In5SiSn2 (Pbam); ML-r2SCAN; mean interband ε″ (800–2500 nm) 90.7
Y3FeAg4Ge5 (Immm); ML-r2SCAN; mean interband ε″ (800–2500 nm) 29.2
HfGaS2 (R-3m); ML-r2SCAN; mean interband ε″ (800–2500 nm) 7.5
Mg3Nb20Zn2Cu10Ir15 (P3); ML-r2SCAN; mean interband ε″ (800–2500 nm) 45.4
La10Y6Zn4In4Ru (P3); ML-r2SCAN; mean interband ε″ (800–2500 nm) 45.7
Ca3Cr7P2 (Cmmm); ML-r2SCAN; mean interband ε″ (800–2500 nm) 21.7
Pd6Sn5Sc (Cmmm); ML-r2SCAN; mean interband ε″ (800–2500 nm) 46.4
Sr2Al10GaCuPt2 (Pnc2); ML-r2SCAN; mean interband ε″ (800–2500 nm) 30.0
Mn3VCr2 (P4/mmm); ML-r2SCAN; mean interband ε″ (800–2500 nm) 16.3
CaNi4SnP2 (P4/mmm); ML-r2SCAN; mean interband ε″ (800–2500 nm) 25.9
AsPo2 (P21/c); ML-r²SCAN+rVV10; mean interband ε″ (800–2500 nm) 38.9
Sc3IrAg (Cmcm); ML-r2SCAN; mean interband ε″ (800–2500 nm) 37.1
Mn3V3Ni2IrRu3 (P-42m); ML-r2SCAN; mean interband ε″ (800–2500 nm) 52.4
SrRh3Ga2 (P6/mmm); ML-r2SCAN; mean interband ε″ (800–2500 nm) 31.5
Ga2Mg3 (P21/m); ML-r2SCAN; mean interband ε″ (800–2500 nm) 53.4
Y2CaRh (Cmcm); ML-r²SCAN+rVV10; mean interband ε″ (800–2500 nm) 32.5
La6Ni3Pt6Rh2 (Pm); ML-r2SCAN; mean interband ε″ (800–2500 nm) 36.5
Sr8Mg2Zn (P-31m); ML-r2SCAN; mean interband ε″ (800–2500 nm) 29.4
MnPdAgBi (F-43m); ML-r2SCAN; mean interband ε″ (800–2500 nm) 25.9
BaRu2Al9 (P6/mmm); ML-r2SCAN; mean interband ε″ (800–2500 nm) 18.3
PdOs2F (P4/mmm); ML-r2SCAN; mean interband ε″ (800–2500 nm) 38.3
Tm2NiTi6 (Cmmm); ML-r2SCAN; mean interband ε″ (800–2500 nm) 40.2
Tb3Sr2Hf4 (P-3m1); ML-r2SCAN; mean interband ε″ (800–2500 nm) 36.6
Zn2Y2Tb3 (P-1); ML-r2SCAN; mean interband ε″ (800–2500 nm) 34.6
LuZn2Ga9 (P6/mmm); ML-r2SCAN; mean interband ε″ (800–2500 nm) 94.4
Th3Ir3Sb4 (P3m1); ML-r2SCAN; mean interband ε″ (800–2500 nm) 18.3
VNi3Al2 (P-3m1); ML-r2SCAN; mean interband ε″ (800–2500 nm) 36.9
Zr3RhS3Si2 (P-62m); ML-r2SCAN; mean interband ε″ (800–2500 nm) 23.7
ordered LaAs0.5Sb0.5 (R-3m); ML-r²SCAN+rVV10; mean interband ε″ (800–2500 nm) 10.6
ZnAu2Bi4 (Cmmm); ML-r²SCAN+rVV10; mean interband ε″ (800–2500 nm) 52.5
Mg2AgInAl (P21/m); ML-r2SCAN; mean interband ε″ (800–2500 nm) 61.0
CaNiSb (P4/nmm); ML-r2SCAN; mean interband ε″ (800–2500 nm) 12.5